Estimated by a model fitted to DFT

formula & symmetry & case & functional & remark & result \\
\hline
GaAs & - & complex of Se incorporated on the As sublattice and Nb incorporated on the Ga sublattice & ML-HSE06 hybrid DFT & - & binding energy (positive if they attract) (Nb_Ga(0) + Se_As(+1) → Nb_Ga–Se_As(+1)) 0.34 eV \\
Ge & - & complex of a N interstitial and Zn on a lattice site & ML-HSE06 hybrid DFT & - & binding energy (positive if they attract) (between neutral defects) 1.35 eV \\
α-quartz SiO2 & P3221 & Mg on Si's site next to interstitial N & estimated HSE06 hybrid DFT & - & binding energy (positive if they attract) (Mg_Si(-1) + N_i(+1) → Mg_Si–N_i(0)) 3.44 eV \\
baddeleyite (ZrO$_2$) & - & complex of Sc incorporated on the Zr sublattice and P incorporated on the Zr sublattice & ML-estimated HSE06 hybrid DFT & - & binding energy (positive if they attract) (P_Zr(+2) + Sc_Zr(0) → P_Zr–Sc_Zr(+2)) 0.37 eV \\
BN & F-43m & B on N's site next to Re on B's site & ML-estimated HSE06 hybrid DFT & - & binding energy (positive if they attract) (B_N(-2) + Re_B(0) → B_N–Re_B(-2)) 1.99 eV \\
wurtzite GaN & P63mc & B on Ga's site next to B on Ga's site & ML-estimated HSE06 hybrid DFT & - & binding energy (positive if they attract) (Fermi level at the valence band's top) 0.47 eV \\
rutile GeO$_2$ & - & complex of a N interstitial and Zn incorporated on the Ge sublattice & surrogate HSE06 hybrid DFT & shallow levels aren't counted & transition level above valence band (-1/-2) 3.09 eV \\
4H-SiC & P6$_3$mc, hexagonal & complex of Sn incorporated on the Si sublattice and S incorporated on the C sublattice & ML-predicted HSE06 hybrid DFT & shallow levels aren't counted & transition level above valence band (+1/0) 2.59 eV \\